# Machine-learning estimates

Calculations on a (10-11)-oriented surface of Sr2Zn6Ga [P-3m1] with ML-r2SCAN yield a surface energy σ of 0.73 J m⁻².
Calculations on ordered Na0.75Li2.25Cd2Cl2F5 [P-1] with ML-HSE06 yield a predicted bandgap of 5.01 eV.